formula, space group, system, method, remark, transition level below conduction band (+1/0) [eV]
MgSi2O5, No. 63, H interstitial defect, ML-DD-RSH-CAM, further charges may be stable, 2.89
C5H5O4Cl, No. 2, antisite Cl on the H sublattice, ML-HSE06, further charges may be stable, 3.27
Sr3Al2F12 (strontium aluminum fluoride), No. 58, O dopant on a F site, ML-r²SCAN with HSE06 band edges, further charges may be stable, 7.99
Rb2Te2 (rubidium telluride), No. 189, Nb dopant on a Te site, ML-HSE06, further charges may be stable, 0.70
AgInO2 (silver indium oxide), No. 166, Sn dopant on an In site, ML-HSE06, further charges may be stable, 0.06
CaH2P2O7, No. 15, F dopant on an O site, ML-HSE06, further charges may be stable, 2.74
Cu2InAlS4 (copper indium aluminum sulfide), No. 121, O dopant on a S site, ML-HSE06, further charges may be stable, 1.70
SrCu2O2, I41/amd, I on O's site, ML-HSE06, further charges may be stable, 0.98
Zn20TeSe3S16, I4122, interstitial Zn, ML-r²SCAN+rVV10 with HSE06 band edges, further charges may be stable, 0.57
Y3CuGeS7, P63, N on Ge's site, ML-HSE06, further charges may be stable, 1.63
Ba3Sr4O7 (barium strontium oxide), No. 71, Er dopant on a Sr site, ML-HSE06, further charges may be stable; 4f levels left out, 0.00
ordered MgBr0.5Cl1.5, No. 166, Al dopant on a Mg site, ML-HSE06, further charges may be stable, 1.73
ErBi2O4F, No. 123, antisite O on the F sublattice, ML-r²SCAN with HSE06 band edges, further charges may be stable; 4f levels left out, 1.99
ZnGa2Te4 (zinc gallium telluride), No. 82, Al dopant on a Zn site, ML-HSE06, further charges may be stable, 0.04
HfV2O7 (hafnium vanadium oxide), No. 205, Nb dopant on a Hf site, ML-HSE06, further charges may be stable, 0.87
ordered Ga1.5Al0.5O3, No. 148, Fe dopant on an Al site, ML-HSE06, further charges may be stable, 4.03